Estimated by a model fitted to DFT

We ran estimated r2SCAN+rVV10 on Pb(111) on ZrO2(001) (tetragonal zirconia structure) (remark: this method failed a lab check: a work of adhesion's change between two substrates) and found that its interfacial work of separation is 0.44 J/m².

When Fd-3m YPt2(111) on Pm-3m SrTiO3(110) is calculated with estimated r2SCAN+rVV10 (remark: this method failed a lab check: work of separation), the interfacial work of separation is 2.07 J/m².

When Al (100)/Ir<sub>2</sub>P (111) is calculated with estimated r2SCAN+rVV10, the interfacial work of separation is 3.83 J/m².

When YRh<sub>2</sub> (111)/Hf<sub>3</sub>AlN (010) is calculated with estimated r2SCAN+rVV10, the interfacial work of separation is 4.23 J/m².

We ran estimated r2SCAN+rVV10 on HfO<sub>2</sub> (011) (Pbca)/c-BN (110) and found that its interfacial work of separation is 1.29 J/m².

We ran estimated r2SCAN+rVV10 on CoAl(110) on KCl(001) (rock salt structure) (remark: this method failed a lab check: a work of adhesion's change between two substrates) and found that its interfacial work of separation is 0.35 J/m².

We ran estimated r2SCAN+rVV10 on TaRu (101)/Ta<sub>2</sub>C (0001) and found that its interfacial work of separation is 5.15 J/m².

We ran estimated r2SCAN+rVV10 on P-3m1 PtSe2(0001) on C2/m Nb2Se(001) and found that its interfacial work of separation is 0.81 J/m².

When BaNb<sub>4</sub>O<sub>6</sub> (100)/hexagonal C (0001) is calculated with estimated r2SCAN+rVV10, the interfacial work of separation is 0.88 J/m².

We ran estimated r2SCAN+rVV10 on CdTe (111)B/BaCl<sub>2</sub> (001) and found that its interfacial work of separation is 0.49 J/m².

When Fm-3m LaSe(100) on Pm-3m ThTe(100) is calculated with estimated r2SCAN+rVV10, the interfacial work of separation is 1.52 J/m².

When TaP (001)/YB<sub>2</sub> (10-10) is calculated with estimated r2SCAN+rVV10, the interfacial work of separation is 6.56 J/m².

We ran estimated r2SCAN+rVV10 on HfMo<sub>2</sub> (110)/LuIr<sub>2</sub> (100) and found that its interfacial work of separation is 4.84 J/m².

We ran estimated r2SCAN+rVV10 on P42/mnm IrO2(101) on P63/m PrBr3(10-10) (remark: this method failed a lab check: work of separation) and found that its interfacial work of separation is 0.84 J/m².